monoclinic Fr₂Se₂O₇ (#15) was studied in ML-DFT-r2SCAN, where its Frohlich constant for electrons equals 4.5.